We used a machine-learned model to estimate what the named method would give for every value below; these are not calculations or measurements. Some random noise has been added.

Based on ML-estimated HSE06, the defect binding energy (pair and separate parts all uncharged, positive means bound) for zinc-blende InP containing one As atom in place of a host In atom and Ta at a site normally held by In as nearest neighbours is estimated at 0.4 eV.
The ML-estimated HSE06 value of the pairwise binding energy for a defect pair in ZrO2 (P21/c) with one Ba atom in place of a host Zr atom next to one Mo atom in place of a host Zr atom (remark: all defects neutral) is about 2.3 eV.
With ML-estimated HSE06, the neutral-pair binding energy for the H_i defect directly beside a single W vacancy in bulk 2H-WSe2 is about 1.20 eV.
For the 1NN complex of an empty O lattice site with a single S atom replacing O in θ-Al2O3, the binding energy (cost of moving the two defects far apart, all species neutral) at the ML-estimated HSE06 level of theory is -0.5 eV.
With ML-estimated HSE06, the binding energy (cost of moving the two defects far apart, all species neutral) for O at an interstitial site directly beside substitutional Sr on the Zn site in ZnS is about 1.03 eV.
For the 1NN complex of a vacancy left by a missing Cd atom with Re occupying one Cd site in zinc-blende CdTe, the ML-estimated HSE06 neutral complex binding energy is about 1.53 eV.
As for the Co interstitial immediately neighbouring a single Na atom replacing Ga in GaAs, the pair stabilization energy (energy saved by combining two neutral defects into a neutral complex) with ML-estimated HSE06 comes out at about 2.21 eV.
The ML-estimated HSE06 value of the binding energy (drop in energy from two distant neutral defects to one neutral pair) for Ti on the Sn sublattice and a single vanadium interstitial in adjacent positions in the litharge-type SnO lattice is -0.63 eV.
